- tetragonal Na₂CdSnS₄ in I-42m, temperature: 300 K: ML-r2SCAN+rVV10 lattice thermal conductivity κ_pure of isotopically pure material 1.53 W m-1 K-1
- InSnTe3 in R-3, at 300 K: ML-r2SCAN+rVV10 lattice thermal conductivity κ_pure of isotopically pure material 1.38 W m-1 K-1
- monoclinic Ba₄Be₄Ge₁₉ in C2/c, temperature: 300: ML-r2SCAN meta-GGA isotopically pure average lattice thermal conductivity at room temperature (r2SCAN, BTE) 2.70 W m-1 K-1
- orthorhombic Rb₂MgTe₂ in Ibam, temperature: 300 K: ML-r2SCAN+rVV10 lattice thermal conductivity κ_pure of isotopically pure material 0.84 W m-1 K-1
- monoclinic YOF in P2₁/c, temperature: 300: ML-r2SCAN meta-GGA isotopically pure average lattice thermal conductivity at room temperature (r2SCAN, BTE) 7.7 W m-1 K-1
- B4AsP3 in Amm2, at 300 K: ML-r2SCAN+rVV10 lattice thermal conductivity κ_pure of isotopically pure material 276 W m-1 K-1
- CaIn2Bi4O10 in P21/c, at 300 K: ML-r2SCAN meta-GGA lattice thermal conductivity κ_pure of isotopically pure material 1.92 W m-1 K-1
- cubic RuTeS in P2₁3, temperature: 300 K: ML-r2SCAN meta-GGA lattice thermal conductivity κ_pure of isotopically pure material 19.0 W m-1 K-1
- monoclinic CaSeSO₃ in Pm, temperature: 300 K: ML-r2SCAN+U lattice thermal conductivity κ_pure of isotopically pure material 1.34 W m-1 K-1
- rhombohedral RbK₂LaI₆ in R3, temperature: 300 K: ML-r2SCAN+rVV10 lattice thermal conductivity κ_pure of isotopically pure material 0.312 W m-1 K-1
- orthorhombic CuAuVO₅ in Cmme, temperature: 300 K: ML-r2SCAN+U lattice thermal conductivity κ_pure of isotopically pure material 5.6 W m-1 K-1
- monoclinic ordered LiAlSe₀.₅S₁.₅ in C2, temperature: 300 K: ML-r2SCAN meta-GGA lattice thermal conductivity κ_pure of isotopically pure material 12.9 W m-1 K-1
- CsAlSi7Sb2 in P21/m, temperature: 300: ML-r2SCAN meta-GGA isotopically pure average lattice thermal conductivity at room temperature (r2SCAN, BTE) 6.9 W m-1 K-1
- hexagonal Ca₂Y₂O₅ in P6₃mc, temperature: 300 K: ML-r2SCAN meta-GGA lattice thermal conductivity κ_pure of isotopically pure material 5.3 W m-1 K-1
- monoclinic Li₉Al₆Ag₃Te₁₀O₆ in Pm: ML-r2SCAN+rVV10 isotopically pure average lattice thermal conductivity at room temperature (r2SCAN, BTE) 1.30 W m-1 K-1
- rhombohedral K₂CN₄O₅ in R3c, temperature: 300 K: ML-r2SCAN meta-GGA lattice thermal conductivity κ_pure of isotopically pure material 0.66 W m-1 K-1